Surrogate-model predictions

formula & space group & case & theory & result \\
\hline
diamond-cubic Ge & No. 227 & substitutional P next to the Ge self-interstitial & ML-estimated HSE & E$_{b}$ (> 0 is attractive) for Fermi level at the conduction band minimum 0.8 eV \\
monoclinic ZrO2 & P21/c & La on Zr's site next to interstitial Fe & surrogate HSE & E$_{b}$ (> 0 is attractive) for Fermi level at the host's own trapped hole's level 0.23 eV \\
sphalerite ZnSe & - & missing Zn atom next to interstitial F & ML-estimated HSE & E$_{b}$ (> 0 is attractive) for $\mathrm{V_{Zn}}$′ + $\mathrm{F_{i}}$′ ⇌ ($\mathrm{V_{Zn}}$–$\mathrm{F_{i}}$)′′ 0.15 eV \\
HfSiO4 & I41/amd & Cd on Hf's site next to La on Hf's site & surrogate HSE & E$_{b}$ (> 0 is attractive) for $\mathrm{Cd_{Hf}}^{×}$ + $\mathrm{La_{Hf}}^{•}$ ⇌ ($\mathrm{Cd_{Hf}}$–$\mathrm{La_{Hf}}$)$^{•}$ 0.43 eV \\
zinc-blende GaSb & - & interstitial Be next to interstitial Na & ML-estimated HSE & E$_{b}$ (> 0 is attractive) for neutral pair from neutral constituents 0.31 eV \\
diamond cubic Si & Fd-3m & Sb on Si's site next to interstitial vanadium (V, which isn't a vacancy) & ML-HSE & E$_{b}$ (> 0 is attractive) for $\mathrm{Sb_{Si}}^{•}$ + $\mathrm{vanadium_{i}}^{•}$ ⇌ ($\mathrm{Sb_{Si}}$–$\mathrm{vanadium_{i}}$)$^{••}$ -0.2 eV \\
2H-WSe$_{2}$ & - & Sr incorporated on the W sublattice next to Te incorporated on the Se sublattice & estimated HSE & E$_{b}$ (> 0 is attractive) for $\mathrm{Sr_{W}}^{×}$ + $\mathrm{Te_{Se}}^{×}$ ⇌ ($\mathrm{Sr_{W}}$–$\mathrm{Te_{Se}}$)$^{×}$ 0.44 eV \\
ferroelectric orthorhombic HfO$_{2}$ & - & B incorporated on the Hf sublattice next to interstitial Li & ML-predicted HSE & E$_{b}$ (> 0 is attractive) for $\mathrm{B_{Hf}}^{••}$ + $\mathrm{Li_{i}}^{•}$ ⇌ ($\mathrm{B_{Hf}}$–$\mathrm{Li_{i}}$)$^{•••}$ 0.93 eV \\
wurtzite AlN & P63mc & Si on Al's site next to interstitial Fe & estimated HSE & E$_{b}$ (> 0 is attractive) for $\mathrm{Si_{Al}}$′ + $\mathrm{Fe_{i}}^{×}$ ⇌ ($\mathrm{Si_{Al}}$–$\mathrm{Fe_{i}}$)′ 1.2 eV \\
InGaZnO4 & P2/m & N on O's site next to Sb on Ga's site, an ordered alloy & ML-estimated HSE & E$_{b}$ (> 0 is attractive) for $\mathrm{N_{O}}^{×}$ + $\mathrm{Sb_{Ga}}^{••}$ ⇌ ($\mathrm{N_{O}}$–$\mathrm{Sb_{Ga}}$)$^{••}$ 0.05 eV \\
tetragonal rutile SnO$_{2}$ & - & Br incorporated on the O sublattice next to Ta incorporated on the Sn sublattice & ML-predicted HSE & E$_{b}$ (> 0 is attractive) for $\mathrm{Br_{O}}^{•}$ + $\mathrm{Ta_{Sn}}^{•}$ ⇌ ($\mathrm{Br_{O}}$–$\mathrm{Ta_{Sn}}$)$^{••}$ -0.43 eV \\
wurtzite BeO & P63mc & As on Be's site next to Cu on Be's site & estimated HSE & E$_{b}$ (> 0 is attractive) for neutral pair from neutral constituents 3.19 eV \\